Provenance: each value below was estimated by a machine-learned model emulating the named method, and none was calculated or measured. Some random noise has been added.

Result for an interface holding an amount of O equivalent to 0.46 ML between Fe(110) and Hf-ended SrHfO3(010) (orthorhombic perovskite structure) (remark: not checked against measurements), estimated r2SCAN level, relaxed adhesion energy (work per area to split the interface, minimized over which surface keeps the impurity): 0.79 J/m2.
Property: relaxed film-substrate work of separation; system: an interface holding O impurities at 4.3e14 cm⁻² between V(110) and orthorhombic perovskite-type LaInO3(100) (remark: not checked against measurements); estimated r2SCAN value: 2.35 J/m².
Q: What is the estimated r2SCAN+rVV10 separation energy per unit area (after relaxation, impurity kept on the side that minimizes the energy) for a film of TiN(001) on rock salt-type TaN(001) with N at a coverage of 0.39 ML at the interface (remark: this method has passed no lab check, and failed one on pairs that react)? A: 2.3 J/m².
Q: What is the estimated r2SCAN+rVV10 work of separation after relaxation for Pd(111) on rutile-type RuO2(110) with Cl at 0.58 monolayer coverage trapped beneath the film (remark: this method has passed no lab check, and failed one on pairs that react)? A: 0.96 J/m2.
We consider the Pt(111)-on-Al2SiO5(101) (andalusite structure) interface carrying 9.3 atoms/nm² of S (remark: this method failed a lab check: a work of adhesion's change between two substrates), for which the estimated r2SCAN+rVV10 relaxed separation work (lower of the values for leaving the impurity on the film or on the substrate) is 0.47 J/m2.
The value we adopt for the estimated r2SCAN interfacial work of separation of B-ended aluminium diboride-type ScB2(11-21) covered first with an amount of F equivalent to 1/4 ML and then with Cr(110) (remark: not checked against measurements) is 3.4 J/m².
The estimated r2SCAN+rVV10 prediction for the work of adhesion (energy per area to part the interface into relaxed surfaces, leaving the impurity where the energy is lower) of K(110) on Ti-ended 211 MAX-type Ti2AlN(0001) with C at 2.50 monolayer coverage between them (remark: this method has passed no lab check, and failed one on pairs that react) is about 1.61 J/m2.
Estimated r2SCAN+rVV10 impurity-modified work of separation for an interface holding Cl at 0.75 monolayer coverage between Mo(110) and ScB2(10-11) (aluminium diboride structure) (remark: this method has passed no lab check, and failed one on pairs that react): 1.23 J/m2.
If you need the separation energy per unit area (after relaxation, impurity kept on the side that minimizes the energy) for the Sn(100)-on-Ga2O3(100) (β-gallia structure) interface carrying an amount of H equivalent to 2/3 ML (remark: not checked against measurements), estimated r2SCAN gives about 0.0 J/m2.
Turning to the NiAl(110)/orthorhombic perovskite-type LaScO3(100) interface after the addition of 3.3e14 atoms/cm² of S (remark: this method failed a lab check: a work of adhesion's change between two substrates), the estimated r2SCAN+rVV10 relaxed adhesion energy (work per area to split the interface, minimized over which surface keeps the impurity) amounts to 1.56 J/m².
If you need the relaxed separation work for Ni(001) on HfO2(-111) (baddeleyite structure) with 6.9 O atoms per square nanometre trapped beneath the film (remark: this method failed a lab check: a work of adhesion's change between two substrates), estimated r2SCAN+rVV10 gives about 1.4 J/m2.
If you need the separation energy per unit area (after relaxation, impurity kept on the side that minimizes the energy) for Ag(111) on Mn5Si3-type Ti5Si3(10-10) with B impurities at 1.4e15 cm⁻² where the two meet (remark: not checked against measurements), estimated r2SCAN gives about 1.5 J/m2.
For a system consisting of the interface between Ta(110) and TiN(110) (rock salt structure) containing 13.6 atoms/nm² of N (remark: not checked against measurements), the estimated r2SCAN interfacial work of separation is about 1.2 J/m2.
Within the estimated r2SCAN+rVV10 approximation, the impurity-modified work of separation for an interface holding 3.8e14 S atoms per square centimetre between TiN(001) and Zr-ended ZrB2(0001) (aluminium diboride structure) (remark: this method has passed no lab check, and failed one on pairs that react) takes the value 0.9 J/m².
